Output of a DFT surrogate for real and hypothetical materials (not first-principles results)

1. AuRhZn4 (C2/m): ML-r2SCAN resistivity times mean free path 11.2 ×10⁻¹⁶ Ω m²
2. LaMnSr11 (C2/m): ML-r2SCAN resistivity times mean free path 53.4 ×10⁻¹⁶ Ω m²
3. Rh4ScSi2V (Amm2): ML-r2SCAN resistivity times mean free path 22.6 ×10⁻¹⁶ Ω m²
4. Sc2ZnCuPdPt3 (Fm-3m): ML-r2SCAN resistivity times mean free path 11.1 ×10⁻¹⁶ Ω m²
5. FeGa2Nb6 (P-62m): ML-r2SCAN resistivity times mean free path 15.1 ×10⁻¹⁶ Ω m²
6. Ni5O2Sr (Immm): ML-r2SCAN resistivity times mean free path 21.6 ×10⁻¹⁶ Ω m²
7. CaIrNb6 (Pm-3): ML-r2SCAN resistivity times mean free path 14.5 ×10⁻¹⁶ Ω m²
8. C2CrMo (P-6m2): ML-r2SCAN resistivity times mean free path 29.5 ×10⁻¹⁶ Ω m²
9. AgCuSr4Zn16 (Pmmm): ML-r2SCAN resistivity times mean free path 14.8 ×10⁻¹⁶ Ω m²
10. CoMnTe2 (P-4m2): ML-r²SCAN+rVV10 resistivity times mean free path 49.7 ×10⁻¹⁶ Ω m²
11. AuLaPd4 (P21/m): ML-r2SCAN resistivity times mean free path 20.5 ×10⁻¹⁶ Ω m²
12. As3NSe2Te2Ti8 (I-42m): ML-r²SCAN+rVV10 resistivity times mean free path 31.9 ×10⁻¹⁶ Ω m²
13. Ni5PtZn2 (Cmmm): ML-r2SCAN resistivity times mean free path 9.8 ×10⁻¹⁶ Ω m²
14. Ba10Y5Ga3Au12 (P4/mmm): ML-r2SCAN resistivity times mean free path 31.0 ×10⁻¹⁶ Ω m²
15. C4P7SiZr12 (R3m): ML-r2SCAN resistivity times mean free path 26.2 ×10⁻¹⁶ Ω m²
16. AuCuSr (C2/m): ML-r2SCAN resistivity times mean free path 18.1 ×10⁻¹⁶ Ω m²
17. Bi3La8SSi4 (R-3m): ML-r²SCAN+rVV10 resistivity times mean free path 52.0 ×10⁻¹⁶ Ω m²
18. IrScY2 (P1): ML-r2SCAN resistivity times mean free path 34.6 ×10⁻¹⁶ Ω m²
19. GaLa5Sn2 (I4/mcm): ML-r2SCAN resistivity times mean free path 42.0 ×10⁻¹⁶ Ω m²
20. AuCoTe4 (P2/m): ML-r²SCAN+rVV10 resistivity times mean free path 57.6 ×10⁻¹⁶ Ω m²
21. Al6LaNi (P4/mmm): ML-r2SCAN resistivity times mean free path 21.9 ×10⁻¹⁶ Ω m²
22. CeInOTe2 (C2/m): ML-r2SCAN resistivity times mean free path 69 ×10⁻¹⁶ Ω m²
23. Ba3IrAg (C2/m): ML-r2SCAN resistivity times mean free path 47.1 ×10⁻¹⁶ Ω m²
24. Ca3Al2Ge3 (Cmcm): ML-r2SCAN resistivity times mean free path 72 ×10⁻¹⁶ Ω m²